About these data: all values are estimated by a machine-learned model of the named method and are neither calculated nor measured. Some random noise has been added.

For Ru(0001) on Zr-terminated CaZrO3(010) (orthorhombic perovskite type) with 9.4 atoms of F per square nanometre where the two meet (remark: not checked against measurements), the relaxed adhesion energy (work per area to split the interface, minimized over which surface keeps the impurity) at the surrogate DFT-r2SCAN level of theory is about 1.27 J m-2.
Surrogate r²SCAN+rVV10 separation energy per unit area (after relaxation, impurity kept on the side that minimizes the energy) for the TiN(001)-on-AlF3(01-12) (rhombohedral trifluoride type) interface carrying 6.2e14 atoms/cm² of F (remark: this method failed a lab check: a work of adhesion's change between two substrates): 0.88 J m-2.
Checked the surrogate DFT-r2SCAN work of separation for Bi(0001) on ThO2(111) (fluorite type) with 1.3e15 atoms/cm² of H where the two meet (remark: not checked against measurements) and got 0.1 J m-2.
The surrogate DFT-r2SCAN data give the work of separation (relaxed, with the impurity staying on whichever surface gives the lower energy) for Al(001) in contact with MgO(001) (rock salt type) across an interface containing 11.4 H atoms per square nanometre (remark: not checked against measurements) as about 0.44 J m-2.
What does surrogate DFT-r2SCAN give for the relaxed interfacial work of separation of a layer of Ag(111) on a substrate of SnO2(100) (rutile type) with an amount of C equivalent to 2/3 ML sandwiched between them (remark: not checked against measurements)? about 0.1 J m-2.
At the surrogate DFT-r2SCAN level, the interfacial work of separation (both surfaces relaxed, impurity retained by the one that binds it more strongly) for the interface between TiN(001) and TaN(10-10) (tungsten carbide structure) containing a sheet density of 7.1e14 O atoms per cm² (remark: not checked against measurements) is about 0.9 J m-2.
In this work, the relaxed separation energy per unit area for the Al(111)-on-B-terminated TaB2(0001) (aluminium diboride type) interface carrying Mg at an areal density of 8.7 nm^-2 (remark: not checked against measurements) at the surrogate DFT-r2SCAN level is 1.46 J m-2.
Surrogate r²SCAN+rVV10 relaxed separation energy per unit area for Mo(110) on ZrN(110) (rock salt type) with B at a dose of 5.6e14 cm^-2 where the two meet (remark: this method has passed no lab check, and failed one on pairs that react): 4.56 J m-2.
For the Pt(001)/HfO2(-111) (baddeleyite structure) interface with 0.94 ML of S (remark: this method failed a lab check: a work of adhesion's change between two substrates), we find the surrogate r²SCAN+rVV10 relaxed separation work to be 0.4 J m-2.
For Os(0001) bonded to TiSi2(010) (C54 structure) with 8.6 O atoms per square nanometre in between (remark: not checked against measurements), surrogate DFT-r2SCAN gives the relaxed work of separation (cost per unit area of detaching the film, with the impurity on the more favourable face) as 1.6 J m-2.
[surrogate r²SCAN+rVV10] The relaxed interfacial work of separation for CoAl(110) on Hf-terminated HfB2(0001) (aluminium diboride type) with S at an areal density of 2.4 nm^-2 trapped beneath the film (remark: this method has passed no lab check, and failed one on pairs that react) is about 2.9 J m-2.
The film-substrate work of separation (including relaxation, with the impurity remaining on the surface where it is more stable) that surrogate DFT-r2SCAN assigns to Ni(001) bonded to Y2SiO5(-111) (X2 oxyorthosilicate type) with 2.6 atoms/nm² of H in between (remark: not checked against measurements) is 0.9 J m-2.
Surrogate r²SCAN+rVV10 | Mo2C(111) (ζ-Fe2N type) covered first with a sheet density of 8.8e14 F atoms per cm² and then with Bi(0001) (remark: this method has passed no lab check, and failed one on pairs that react) | interfacial work of separation | 0.3 J m-2
With surrogate r²SCAN+rVV10, the film-substrate work of separation (including relaxation, with the impurity remaining on the surface where it is more stable) for Rh(001) on ZnGa2O4(001) (spinel type) with 2.9 N atoms per square nanometre trapped beneath the film (remark: this method failed a lab check: a work of adhesion's change between two substrates) is 1.2 J m-2.
According to surrogate r²SCAN+rVV10, the relaxed film-substrate work of separation for YOF(0001) (rhombohedral oxyfluoride type) covered first with 1.2e15 O atoms per square centimetre and then with NiAl(110) (remark: this method failed a lab check: a work of adhesion's change between two substrates) equals 0.5 J m-2.
Going by surrogate DFT-r2SCAN, the work of separation (relaxed separated slabs minus the joined interface, per unit area, with the impurity on its preferred side) for Mo2C(111) (ζ-Fe2N type) coated with Nb(110), with B at a dose of 1.0e15 cm^-2 at the boundary (remark: not checked against measurements) should be about 4.2 J m-2.
For a system consisting of Hf-terminated HfB2(0001) (aluminium diboride type) covered first with 13.9 atoms/nm² of O and then with Ca(001) (remark: not checked against measurements), the surrogate DFT-r2SCAN work of separation after relaxation is 2.3 J m-2.
